One useful number: Co$_3$P$_{0.8}$S$_{0.2}$ has an ML-estimated bulk modulus of 180 GPa.
One useful number: Zr$_2$SnIr$_2$ has an ML-estimated elastic constant C12 of 161 GPa.
One useful number: CaTi$_2$(PO$_5$)$_2$ has an ML-estimated fundamental band gap of 3.5 eV.
One useful number: LaCoSi$_2$ has an ML-estimated θ_D of 367 K.